ML-DFT-r2SCAN gives MgHg2Se3 [Imm2] a κL (avg., isotopically pure, 300 K, r2SCAN-BTE) of 0.69 W/m-K.
ML-DFT-r2SCAN gives Zr3TeS6 [R-3] a G of 18.5 GPa.
ML-DFT-r2SCAN gives crystalline Mo3NbN4 on amorphous Al2O3 (remark: a learned potential made the glass) a rigid work of separation of 1.53 J/m^2.
ML-DFT-r2SCAN gives K3ScSiPO7 [P2_1/c] a valence-band hole effective mass of 6.0 m_e.
ML-r²SCAN+rVV10 gives Tl3Cr2ScSe6 [C2/m] a free-carrier plasma frequency of 1.02 eV.
ML-DFT-r2SCAN gives ZnMo2O7 [P2_1/c] a high-frequency relative permittivity of 3.28.
ML-r²SCAN+rVV10 predicts that RaGa2GeS6 [P1] (absolute temperature 300 K) has a lattice contribution to thermal conductivity in the isotopically pure limit of 1.06 W/m-K.
ML-r²SCAN+rVV10 predicts that the Ti2CCl2–1L-BiOCl interface has an unrelaxed W_sep of 0.22 J/m^2.
ML-r²SCAN+rVV10 predicts that Au(100)/ZnPdF6(01-12) (remark: this method failed a lab check) has an ideal work of separation of 0.77 J/m^2.
ML-DFT-r2SCAN predicts that Lu on InAlP2(110) has an interfacial energy of -2.79 J/m^2.
ML-r²SCANh predicts that Sc7SnPt3Au7O22 [C2/m] has a high-frequency relative permittivity of 5.91.
ML-r²SCAN+U gives Y2MoO6 [C2/m] (remark: without LO-TO splitting) a highest Γ-point phonon frequency of 878 1/cm.
an ML model of the study of a defect (r²SCAN+rVV10, against HSE06's band edges) predicts that an interstitial H atom in As2Te2S [R-3m] (remark: further charges may be stable) has a defect formation enthalpy at mid-gap EF under the growth conditions most favourable to the defect of 1.40 eV.
ML-PBEsol + spin-orbit coupling predicts that Y5Sn2Se2 [I4mm] has an electrical resistivity at 300 K of 93 uOhm cm.
ML-r²SCAN+rVV10 predicts that CaMg2Bi2(0001)/Mg2GeO4(111) (remark: this method failed a lab check) has an ideal work of separation of 2.32 J/m^2.
ML-DFT-r2SCAN predicts that Co2Pd3Pt2 [C2/m] has a ΔEf of -0.05 eV atom⁻¹.